According to ML-r2SCAN, MgAg deposited on InAlAs2 (001) has an interface energy of 0.35 J/m².

At the ML-r2SCAN level, LaPt5 on ZnS(001) shows an interface energy of 0.41 J/m².

According to ML-r2SCAN, Mo2B deposited on diamond (111) has an interface energy of 3.79 J/m².

According to ML-r2SCAN, Cu deposited on Ge (001) has an interface energy of 1.04 J/m².

According to ML-r2SCAN, Zr2Ni on InGaAs2(001) has an interface energy of -0.62 J/m².

According to ML-r2SCAN, Ti3Ir deposited on SiGe (001) has an interface energy of 0.13 J/m².

According to ML-r2SCAN, PdSb deposited on InAlAs2 (001) has an interface energy of 0.73 J/m².

At the ML-r2SCAN level, Co2Si deposited on Si (001), with interfacial Se shows an interface energy of 0.72 J/m².

According to ML-r2SCAN, PdAs2 deposited on F-terminated diamond (110) has an interface energy of -3.61 J/m².

According to ML-r2SCAN, NbIr3 on AlGaAs2(001) has an interface energy of 1.15 J/m².

According to ML-r2SCAN, VPd3 on CdTe(110) has an interface energy of 0.54 J/m².

At the ML-r2SCAN level, VN deposited on AlSb (001) shows an interface energy of 0.49 J/m².

At the ML-r2SCAN level, WNi4 on AlAs(001) shows an interface energy of 0.92 J/m².

At the ML-r2SCAN level, Hf2Pd deposited on Si (111), with interfacial Li shows an interface energy of 0.15 J/m².

At the ML-r2SCAN level, Hf2Cu on AlSb(001) shows an interface energy of 0.46 J/m².

According to ML-r2SCAN, Pd deposited on Ge (111) has an interface energy of -2.82 J/m².

According to ML-r2SCAN, YRh2 deposited on CdS (000-1) has an interface energy of -0.65 J/m².

At the ML-r2SCAN level, PtTe2 deposited on Ge (111) shows an interface energy of 0.40 J/m².

According to ML-r2SCAN, YGa2 deposited on GaAs (001) has an interface energy of 0.20 J/m².

According to ML-r2SCAN, La5Si3 on AlN(000-1) has an interface energy of 1.44 J/m².

According to ML-r2SCAN, Ta2C deposited on Cd2SeTe (110) has an interface energy of 1.26 J/m².

According to ML-r2SCAN, TaB2 deposited on InAlP2 (110) has an interface energy of 1.19 J/m².

According to ML-r2SCAN, HfW2 deposited on AlGaN2 (000-1) has an interface energy of -0.44 J/m².

According to ML-r2SCAN, Hf5Si3 on InGaP2(001) has an interface energy of -0.05 J/m².